CaZn2CdF8 (I-4) was studied in ML-HSE, where its electronic contribution to the dielectric constant equals 2.30. Within ML-HSE, NaBrF4 (Immm) is found to have an electronic contribution to the dielectric constant of 2.23. NaNiIO6 (P312) was studied in ML-HSE, where its electronic contribution to the dielectric constant equals 4.29. Within ML-r²SCAN, Zn5SSe4 (I-4) is found to have a r2SCAN high-frequency relative permittivity of 6.21.